Surrogate-model predictions

ML-estimated r2SCAN+rVV10 run on P6/mmm LaZn5(10-10) on P-3m1 Li2CeP2(0001) (remark: this method failed a lab check: work of separation) finished: ideal work of separation (W_sep) = 1.28 J m-2